Machine-learning estimates for materials that may not exist (not calculations)

ML-DFT (r2SCAN) gives tetragonal ScMg8Ir4 (space group #139) a cohesive energy including spin-orbit coupling of 3.69 eV atom⁻¹.

ML-DFT (r2SCAN) predicts that orthorhombic La2PdPtSi4 (space group #38) has a cohesive energy including spin-orbit coupling of 5.46 eV atom⁻¹.

ML-DFT (r2SCAN) predicts that orthorhombic La6Au2Zn (space group #71) has a cohesive energy including spin-orbit coupling of 3.97 eV atom⁻¹.

ML-r2SCAN+rVV10 gives monoclinic La4SnGe3Bi12 (space group #6) a cohesive energy including spin-orbit coupling of 3.27 eV atom⁻¹.